Machine-learning estimates, not calculations

F-43m ErNiSb(110)/P31c Si3N4(10-10) interface by ML-estimated r2SCAN+rVV10 => work of interfacial separation 2.37 J m-2
P-3m1 TiSe2(0001) on Pm-3n Nb3Ge(100) by ML-estimated r2SCAN+rVV10 => work of interfacial separation 2.07 J m-2
Pnma ScAlO3(100)/P-4m2 InGaP2(112) [zincblende (110)] interface by ML-estimated r2SCAN+rVV10 => work of interfacial separation 0.56 J m-2
P-3m1 CaI2(0001)/Cmc2_1 Rb2Se3(110) interface by ML-estimated r2SCAN+rVV10 => work of interfacial separation 0.15 J m-2